{"compound": "MgCd2V2O8", "space_group": "P21/c", "method": "ML-r²SCAN", "hole effective mass mp* [m_e]": 5}
{"compound": "TlRhCl4F2", "space_group": "R-3m", "method": "ML-r2SCAN+rVV10", "hole effective mass mp* [m_e]": 4}
{"compound": "C16H18O8Mn", "space_group": "C2", "method": "ML-r2SCAN+rVV10", "hole effective mass mp* [m_e]": 27}
{"compound": "SrSbS2I", "space_group": "Cmcm", "method": "ML-r²SCAN", "hole effective mass mp* [m_e]": 1.1}
{"compound": "RaCa2In6O12", "space_group": "P-6", "method": "ML-r²SCAN", "hole effective mass mp* [m_e]": 6}
{"compound": "Tl3InI5", "space_group": "P42mc", "method": "ML-r2SCAN+rVV10", "hole effective mass mp* [m_e]": 1.2}
{"compound": "KBaAlH6", "space_group": "Pnma", "method": "ML-r²SCAN", "hole effective mass mp* [m_e]": 1.4}
{"compound": "Pr4Sc4O11F2", "space_group": "P1", "method": "ML-r²SCAN", "hole effective mass mp* [m_e]": 4}
{"compound": "Ba2PdZrO6", "space_group": "Fm-3m", "method": "ML-r²SCAN", "hole effective mass mp* [m_e]": 3.1}
{"compound": "Ba24TiSi7O40", "space_group": "I-4m2", "method": "ML-r²SCAN", "hole effective mass mp* [m_e]": 5}
{"compound": "ZnBe2Se3", "space_group": "I-4m2", "method": "ML-r2SCAN+rVV10", "hole effective mass mp* [m_e]": 0.6}
{"compound": "K2PuBr4Cl2", "space_group": "C2/m", "method": "ML-r2SCAN+rVV10", "hole effective mass mp* [m_e]": 2.5}
{"compound": "AlCdFeSe2S2", "space_group": "P-1", "method": "ML-r2SCAN+U", "hole effective mass mp* [m_e]": 2.4}
{"compound": "Tl4(TeO3)3", "space_group": "P31", "method": "ML-r²SCAN", "hole effective mass mp* [m_e]": 3.0}
{"compound": "HfHSBr", "space_group": "R3m", "method": "ML-r2SCAN+rVV10", "hole effective mass mp* [m_e]": 0.9}
{"compound": "Cu3Pt2S4Cl3", "space_group": "Pna21", "system": "carriers: holes", "method": "ML-HSE06 with spin-orbit coupling where it matters, averaged at 300 K", "avg. mh* at the HSE06 level [m_e]": 2.1}